# Estimates from a network trained on simulations for real and hypothetical materials (not calculations)

ML-r2SCAN+rVV10 with HSE06 band edges gives Ba2PbO4(001) (I4/mmm) deposited on NaScO2(10-14) (R-3m) a conduction offset (film less substrate) of -3.50 eV. ML-r2SCAN+rVV10 with HSE06 band edges predicts that BaSe(100) (Fm-3m) deposited on RbErO2(10-14) (R-3m) (remark: 4f levels left out) has a conduction offset (film less substrate) of -1.46 eV. ML-r2SCAN+rVV10 with HSE06 band edges predicts that La2SiO5(010) (P21/c) deposited on AgCd2GaS4(100) (Pmn21) has a conduction offset (film less substrate) of 2.64 eV. ML-r2SCAN+rVV10 with HSE06 band edges predicts that GaN(10-10) (P63mc) deposited on GeF2(011) (P212121), fit 2 has a conduction offset (film less substrate) of -1.56 eV. ML-r2SCAN+rVV10 with HSE06 band edges gives R-3m CuAlO2(01-12) on F-43m GaAs(111)B a conduction offset (film less substrate) of 0.53 eV. ML-r2SCAN+rVV10 with HSE06 band edges predicts that Fd-3m ZnGa2O4(110) on C2/m Al2O3(100) has a conduction offset (film less substrate) of -2.96 eV. ML-r2SCAN+rVV10 with HSE06 band edges gives NdOCl(001) (P4/nmm) deposited on AlInP2(112) (P-4m2) [zincblende (110)] (remark: 4f levels left out) a conduction offset (film less substrate) of 1.42 eV. ML-r2SCAN+rVV10 with HSE06 band edges gives AlF3(10-11) (R-3c) deposited on Bi2O2Te(112) (I4/mmm) a conduction offset (film less substrate) of 3.59 eV. ML-r2SCAN+rVV10 with HSE06 band edges predicts that LaRhO3(100) (Pnma) deposited on ZnO(10-10) (P63mc) has a conduction offset (film less substrate) of 0.63 eV. ML-r2SCAN+rVV10 with HSE06 band edges predicts that K3OI(110) (Pm-3m) deposited on BaO(100) (Fm-3m), fit 2 has a conduction offset (film less substrate) of 0.20 eV. ML-r2SCAN+rVV10 with HSE06 band edges predicts that BaO2(110) (I4/mmm) deposited on GaAs(100) (F-43m) has a conduction offset (film less substrate) of 0.33 eV. ML-r2SCAN+rVV10 with HSE06 band edges predicts that BeS(110) (F-43m) deposited on Pb3O4(110) (Pbam) has a conduction offset (film less substrate) of 2.13 eV. ML-r2SCAN+rVV10 with HSE06 band edges predicts that ScN(100) (Fm-3m) deposited on ZnO(11-20) (P63mc) has a conduction offset (film less substrate) of 0.22 eV. ML-r2SCAN+rVV10 with HSE06 band edges predicts that Ba2ZnAs2(010) (Ibam) deposited on SrF2(111) (Fm-3m) has a conduction offset (film less substrate) of -1.29 eV. ML-r2SCAN+rVV10 with HSE06 band edges predicts that Fm-3m BaO(100) on Fm-3m NaBr(110) has a conduction offset (film less substrate) of -0.62 eV. ML-r2SCAN+rVV10 with HSE06 band edges gives P42/m PdS(101) on Aem2 Bi2TeO5(100) a conduction offset (film less substrate) of -1.25 eV. ML-r2SCAN+rVV10 with HSE06 band edges predicts that NaI(110) (Fm-3m) deposited on Ga2O3(0001) (R-3c) has a conduction offset (film less substrate) of 1.38 eV. ML-r2SCAN+rVV10 with HSE06 band edges predicts that BaZnF4(110) (Cmc21) deposited on MoO3(100) (Pnma) has a conduction offset (film less substrate) of 4.79 eV. ML-r2SCAN+rVV10 with HSE06 band edges gives MgO2H2(0001) (P-3m1) deposited on LaAlO3(110) (Pm-3m) a conduction offset (film less substrate) of 1.75 eV. ML-r2SCAN+rVV10 with HSE06 band edges predicts that Al2O3(100) (C2/m) deposited on ZrOS(110) (P213) has a conduction offset (film less substrate) of 1.94 eV. ML-r2SCAN+rVV10 with HSE06 band edges predicts that ZrO2(001) (P42/nmc) deposited on Ba3V2O8(01-12) (R-3m) has a conduction offset (film less substrate) of 0.12 eV. ML-r2SCAN+rVV10 with HSE06 band edges gives MgBr2(0001) (P-3m1) deposited on MgTe(10-10) (P63mc) a conduction offset (film less substrate) of 0.27 eV. ML-r2SCAN+rVV10 with HSE06 band edges predicts that P63/mmc MgMoN2(0001) on Fm-3m K2Se(110), fit 2 has a conduction offset (film less substrate) of 1.17 eV. ML-r2SCAN+rVV10 with HSE06 band edges predicts that InP(100) (F-43m) deposited on AgLaOS(001) (P4/nmm) has a conduction offset (film less substrate) of -0.67 eV.